Crystal & Symmetry & Functional & Result \\
\hline
BaAsF & C2/m & ML-r²SCAN+rVV10 & compression modulus 50.6 GPa \\
Ba3ZnSi2Pd3 (10-11) & No. 160 & an ML model of the study of adsorption in HSE06+D4 (starting from r²SCAN's structures) & CO adsorption energy (HSE06+D4) -1.50 eV \\
Rh2Pt3Al3 & No. 64 & ML-r²SCAN & estimated E_gap 0.00 eV \\
Mo6AuSe8 & No. 148 & ML-r²SCAN & orientation-averaged linear expansion coefficient α(300 K) 11.6 ×10⁻⁶ K⁻¹ \\
Bi3Sr4Ba2O2 & No. 129 & ML-r²SCAN+rVV10 & G 18.5 GPa \\
Zr4AsH3C2N6 & No. 162 & ML-r²SCAN & r2SCAN high-frequency relative permittivity 6.59 \\
NbLu3O7 (0 1 0) & No. 8 & ML-r²SCAN & E_vac − E_VBM 6.08 eV \\
CdLi5P3 & Cmcm & ML-r²SCAN & enthalpy of formation -0.64 eV atom⁻¹ \\